ML estimates for real and hypothetical materials (not simulated directly):

Task: estimate the ML-r2SCAN+rVV10 result for I4/mcm Ta2B(101) on P63/mmc Mg(0001).
Answer: contact potential -0.12 eV

Q: What does ML-r2SCAN give for Sr8RhIr2 in C2/m?
A: The states at Fermi level is 0.541 per eV per atom.

Q: What does ML-r2SCAN give for Sr2LuO3Br in P4/nmm?
A: The electron mass (in the ab plane) is 0.41 m_e.

Task: estimate the ML-r2SCAN result for KCuGeP2 in I-4m2.
Answer: spin polarisation at Fermi level 16 %

Q: What does ML-r2SCAN give for Y2Zr3ScTe2Au in I4/m?
A: The interband ε2 (1.25 eV) is 27.2.

Q: What does ML-r2SCAN give for ErPd2Ge in Pnma?
A: The elastic constant (C66) is 49.9 GPa.

Task: estimate the ML-r2SCAN result for La3Ni10As3Pd in P3m1.
Answer: reflectance (450 nm) 47.4 %

Task: estimate the ML-r2SCAN+rVV10 result for Hg4TeSe6S3 in Pna21.
Answer: isochoric specific heat at 298 K 0.220 J/(g K)

Task: estimate the ML-r2SCAN result for LaPd4In2 in I4/mmm.
Answer: mean interband ε2 from 800 to 2500 nm 33.4

Q: What does ML-r2SCAN give for CaNb3Zn8 in Pnma?
A: The longitudinal sound speed is 5.34 km/s.

Task: estimate the ML-r2SCAN+U and HSE06 result for Ba7SrGe4O16 in Cmc21.
Answer: birefringence 0.019

Q: What does ML-r2SCAN give for Ca12Ni6Bi in Im-3?
A: The reflectance (650 nm) is 50.2 %.

Task: estimate the ML-r2SCAN+U result for Sr2InNbO6 in Fm-3m (at a temperature of 300 K).
Answer: tunnelling percent of conductivity 20.3

Q: What does ML-r2SCAN give for Sr2MnNb3BiO13 in C222?
A: The strongest infrared line is 289 cm-1.

Q: What does ML-r2SCAN+U+rVV10 give for K2VBr8 in Pnnm (at a temperature of 300 K)?
A: The tunnelling percent of conductivity is 34.9.

Task: estimate the ML-r2SCAN+rVV10 result for AuAsSe2 in Cm.
Answer: density 7.47 g/cm³